Machine-learning estimates, not calculations

rhombohedral TaLiO3 (space group R3c, #161), migration of the vanadium interstitial, q=+2 by surrogate r2SCAN => migration barrier 2.22 eV
monoclinic Ga2O3, Ca_{Ga}–V_{O} pair by surrogate HSE06 => association energy (> 0 is attractive) for Ca_{Ga}^{-} + V_{O}^{2+} → (Ca_{Ga}-V_{O})^{+} 1.34 eV
zinc-blende SiGe (space group F-43m), Se on Si's site next to a vacancy of Ge, an ordered alloy by estimated HSE06 => association energy (> 0 is attractive) for Se_{Si}^{0} + V_{Ge}^{-} → (Se_{Si}-V_{Ge})^{-} 2.53 eV
α-quartz GeO2, P_{Ge}–Sc_{Ge} pair by ML-predicted HSE06 => association energy (> 0 is attractive) for neutral pair from neutral constituents 5.1 eV
ZrHfO4 (space group Pc, #7), Sc_{Hf}–Fe_{i} pair, ordered mixed crystal by surrogate HSE06 => association energy (> 0 is attractive) for EF at midgap 0.4 eV
beta-Si3N4, P_{N}–Si_{N} pair by surrogate HSE06 (remark: shallow levels aren't counted) => charge-state transition level (−/+) referenced to the VBM 3.49 eV
3C-SiC (space group F-43m), Cl on C's site next to interstitial H by ML-HSE06 => association energy (> 0 is attractive) for Cl_{C}^{2+} + H_{i}^{-} → (Cl_{C}-H_{i})^{+} 1.91 eV
ZnGaInO4 (space group P2/m, #10), Be_{In}–Si_{In} pair, ordered mixed crystal by ML-HSE06 (remark: shallow levels aren't counted) => charge-state transition level (+/2+) referenced to the VBM 0.28 eV